formula & symmetry & system & functional & remark & result \\
\hline
tetragonal SrCa(SO$_{4}$)$_{2}$ & P4mm & fluorine substituting for oxygen & ML-r2SCAN+rVV10 with HSE06 band edges & further charges may be stable & (+/0) level relative to the valence band maximum 3.31 eV \\
cubic C(100)/cubic SrS(100) stack, lattice match 2 & - & - & ML-r2SCAN+rVV10 & this method failed a lab check & work of interfacial separation 0.72 J/m² \\
non-crystalline (Al$_{2}$O$_{3}$)$_{0.9}$(Y$_{2}$O$_{3}$)$_{0.1}$ & - & - & ML-r2SCAN & a learned potential made the glass & static k value 9.5 \\
monoclinic sodium lanthanum technetium oxide Na$_{2}$LaTcO$_{6}$ & P2$_{1}$ & - & ML-HSE06 & - & predicted E$_{g}$ 2.62 eV \\